Mg8Te2Se3S3 [Im-3m] by ML-G0W0 with spin-orbit coupling → predicted band gap 2.70 eV
O1 Si1 Zr3 [Cmcm, No. 63] by ML-r²SCAN → predicted band gap 0.00 eV
Ca4ZrN4 [P-1], (11-1) surface, from the bulk band edges by ML-r²SCAN → ionization potential 2.57 eV
a-SiO₂/a-HfO₂ (oxide layer: 75% Mg + 25% Al) by ML-r²SCAN (remark: a learned potential made the glass; this method failed a lab check; the HfO2 is largely crystalline) → threshold shift -0.254 V